Neural-network predictions for materials that may not exist (not first-principles results):

ML-r²SCAN predicts that the point defect Vac(F)× in lanthanum oxyfluoride (P2_1/c) (in the fluorine-rich limit) has a defect formation energy of 6.77 eV.

ML-HSE06 predicts that Mg2Sc2Po2B12O29 (R-3) has a predicted electronic band gap of 2.96 eV.

ML-r²SCAN predicts that the point defect Vac(C)× in C2H14B2N2 (P2_1/c) (in the carbon-rich limit) has a defect formation energy of 1.37 eV.

ML-r2SCAN with hybrid band edges gives an amorphous Lu0.5Zr0.5O1.5N0.17/SiGe gate stack (remark: a learned potential made the glass; this method failed a lab check) an electron barrier height of 1.79 eV.

ML-r²SCAN predicts that Zr2V5Ni5Ru8 (C2) has a plasma frequency of 2.35 eV.

ML-r2SCAN+rVV10 with HSE06 band edges gives Se on Te's site in Mg2TeSe (Cm) (in the growth that favours it most) (remark: further charges may be stable) an E_form (EF at midgap) of 0.05 eV.

ML-HSE06 + spin-orbit coupling predicts that the Si0.0625Ge0.9375/GaAs0.5625P0.4375 heterojunction on a (110) In0.375Al0.625As0.375P0.625 substrate (remark: this method failed a lab check) has a conduction-band offset (second layer minus the first layer) of 0.18 eV.

ML-r²SCAN gives the (112) surface of BiLu3Pa4O16 (P-4m2) a surface energy per unit area of 0.97 J/m^2.

ML-r²SCAN gives the (100) surface of MoAu5P4 (P4/mmm) a surface energy per unit area of 0.58 J/m^2.

ML-HSE06 + spin-orbit coupling predicts that the InAs/In0.5Ga0.5As heterojunction on a (001) AlAs substrate (remark: this method failed a lab check) has a valence-band offset (first layer minus the second layer) of 0.17 eV.

ML-r2SCAN with HSE06's shift predicts that a-Sr0.51Zr0.49O1.49 (remark: a learned potential made the glass; this method failed a lab check) has a predicted Tauc band gap of 5.19 eV.

an ML model of a dielectric-dependent hybrid + spin-orbit coupling predicts that the Ba0.5Sr0.5HfO3/LaSc0.5Lu0.5O3 heterojunction on a (001) BaTiO3 substrate (remark: this method failed a lab check) has a conduction-band offset (second layer minus the first layer) of 1.16 eV.

ML-r2SCAN with HSE06 band edges gives Hf2Ni on a c-BN(110) substrate (remark: this method failed a lab check) a barrier height ΦBn of 3.25 eV.

ML-r²SCAN predicts that Fr6Ba2CaI12 (R-3) has an elastic shear modulus of 4.73 GPa.

ML-PBEsol predicts that Sc3TeSe (P2_1/m) has an elastic shear modulus of 35.7 GPa.

ML-r2SCAN+rVV10 with HSE06 band edges gives an AlP(111)A/hexagonal BN(0001) junction a valence-band offset (film minus the substrate) of 1.93 eV.

ML-r²SCAN predicts that La4Zn3Ga (Pmm2) has a predicted electronic band gap of 0.00 eV.

ML-r2SCAN+U predicts that the (150) surface plane of LiNiP3O9 (C222_1) has an ionization energy of 7.57 eV.

ML-HSE06 gives CsAlSiO4 (Pna2_1) an ε_inf of 2.44.

ML-HSE06 gives Cs8Ti8V3As3O34 (P2_1) a predicted electronic band gap of 3.68 eV.

ML-r²SCAN gives the (101) surface of Y3Al4Cd4P3S22 (I41/acd) (from the bulk band edges) an ionization energy of 6.29 eV.

ML-PBEsol predicts that Fe8Ni (I4/mmm) has a ρ(300 K) of 8.6 μΩ·cm.

ML-r2SCAN+rVV10 gives a film of rhombohedral LaAlO3(10-14) on MgF2(100) (remark: this method failed a lab check) a work of separation W_sep of 1.71 J/m^2.

ML-HSE06 + spin-orbit coupling predicts that the In0.5625Al0.4375As0.6875Sb0.3125/Al0.6875Ga0.3125As0.25Sb0.75 heterojunction on a (001) GaSb substrate (remark: this method failed a lab check) has a conduction-band offset (second layer minus the first layer) of 0.63 eV.

ML-r2SCAN+rVV10 predicts that C9H8ClIOSe (C2/c) has a hole effective mass of 4.9 m_e.

ML-r2SCAN+rVV10 predicts that the (10-14) surface plane of Rb3Cr10Ga2Bi2As2 (R-3m) has a WF of 3.11 eV.

ML-r²SCAN gives LaAg2 (Imma) a plasma frequency of 3.79 eV.

ML-r²SCAN gives MnNiAs4 (P2/m) a plasma frequency of 3.43 eV.

ML-HSE06 + spin-orbit coupling predicts that the In0.125Ga0.875As/GaP0.5Sb0.5 heterojunction on a (001) GaAs substrate (remark: this method failed a lab check) has a conduction-band offset (second layer minus the first layer) of 0.49 eV.

ML-HSE06 predicts that the point defect Sb(Se) in RbBSe3 (P2_1/c) (remark: further charges may be stable) has a (+/0) CTL above the VBM of 0.66 eV.

ML-r2SCAN+rVV10 predicts that a-Ti0.44Al0.32Hf0.24O1.84 (remark: a learned potential made the glass) has a mass density of 5.28 g/cc.

ML-r²SCAN gives the (01-12) surface plane of CoGaO2 (R-3m) an ionization energy of 4.47 eV.